Source of all values: a machine-learned model estimating the named method's output, not calculations or measurements. Some random noise has been added.

With ML-predicted HSE06, the pairing energy (positive = bound) for neutral defects for an indium atom occupying a silicon lattice site neighboring the fluorine interstitial in hafnon (HfSiO4) is 1.4 eV.
The relaxed work of adhesion for Pd(001) deposited over S at 9.1 atoms per nm² on rutile-structured TiO<sub>2</sub>(110) (remark: not checked against measurements), according to ML-predicted r2SCAN, is 0.23 J m-2.
For the Be_Si substitutional defect in the interfacial region of a-La<sub>0.9</sub>Ga<sub>0.1</sub>O<sub>1.5</sub>/SiGe(001) (remark: an idealized interface; a learned potential made the glass), we find the ML-predicted r2SCAN segregation energy (negative when the best interface site is more stable than a site inside the semiconductor) to be -0.2 eV.
System: P on a host lattice site at the boundary between SiGe(110) and a film of Ir<sub>2</sub>Si (remark: an idealized interface); functional: ML-predicted r2SCAN; segregation energy (minimum dopant energy over interface sites minus its energy within the semiconductor): -0.8 eV.
Q: What is the ML-predicted HSE06 incremental interstitial binding energy for the defect in diamond cubic Si (Fd-3m) made by adding an extra B atom between lattice sites to a vacancy decorated with one Bi on adjacent substitutional sites (remark: all defects neutral)? A: 6.1 eV.
Based on ML-predicted r²SCAN+rVV10, the work of adhesion (energy per area to part the interface into relaxed surfaces, leaving the impurity where the energy is lower) for Co(0001) deposited over 11.4 atoms/nm² of S on WSi<sub>2</sub>(001) (remark: this method has passed no lab check, and failed one on pairs that react) is estimated at 1.1 J m-2.
In ML-predicted HSE06, the association energy (energy cost of separating the pair) for neutral pair from neutral constituents associated with an interstitial C atom complexed with interstitial O in alpha-Al2O3 (R-3c) is about 3.7 eV.
In the case of the Co_Si–Zn_i complex in zinc-blende SiGe (F-43m, an ordered alloy), the pair binding energy (energy cost of separating the pair) for neutral pair from neutral constituents from ML-predicted HSE06 is 2.67 eV.
Next is the Zn(0001)-on-SrMoO<sub>4</sub>(001) interface carrying 5.7 H atoms per square nanometre (remark: not checked against measurements), where ML-predicted r2SCAN puts the work of separation after relaxation at 0.2 J m-2.
Our ML-predicted r2SCAN estimate of the interface segregation energy (lowest-energy interface site minus semiconductor bulk site) for an interstitial Cl atom sitting between the Ti<sub>5</sub>Si<sub>3</sub> (Mn5Si3 type) film and the Ge(110) surface (remark: an idealized interface) is -3.8 eV.
Note on substitutional In at the junction of Au and Si(001) (remark: an idealized interface): interface segregation energy with ML-predicted r2SCAN is about -1.2 eV.
Q: What is the ML-predicted r²SCAN+rVV10 relaxed interfacial work of separation for the TiN(001)/YF<sub>3</sub>(010) boundary decorated with C at 0.29 monolayer coverage (remark: this method failed a lab check: a work of adhesion's change between two substrates)? A: 0.59 J m-2.
In the case of a single Mo interstitial attached to the BiV complex in Si (elemental silicon), the attachment energy (one extra neutral interstitial joining a neutral cluster, positive if bound) from ML-predicted HSE06 is 2.76 eV.
With the ML-predicted HSE06 functional, the Eb for neutral defects (positive if bound) for a complex of a substitutional Mn dopant and a substitutional Sr dopant in Ge works out to 1.6 eV.
